Estimates, from a fitted model

# ML-estimated bulk modulus [GPa]; ML-estimated shear modulus [GPa]
Ba1.79Sr0.21HgWO6: 110, 40
ClO3: 10, 6.5
zirconium oxide ZrO12: 17, 11
NaSb2: 23, 11
Tm-Al compound TmAl12: 78, 42
TeGa2: 38, 21
RbMnF2.9I0.1: 63, 30
iridium platinum selenide Ir0.8827Pt0.0273Se2: 110, 47
yttrium palladium arsenide YPd4As12: 100, 43
K3AsH14O11: 22, 10
cobalt scandium sulfide CoSc2S4: 80, 34
H4PbO4: 42, 21
Ca4Te6Cl6O13: 29, 16
zirconium scandium oxide Zr0.82Sc0.18O1.9091: 180, 90
B6Sb (space group Pm-3m): 140, 140
cerium cadmium indium selenide Ce2CdIn4Se10: 46, 20